ML estimates

Calculations on a (111) slab of Ta2Al2GaAs [P2_1/m, monoclinic] with ML-r2SCAN yield a work function of 4.29 eV. Calculations on Pr2ZnSn4 [Pnma, orthorhombic] with ML-r2SCAN yield an unscreened plasma frequency of 2.45 eV.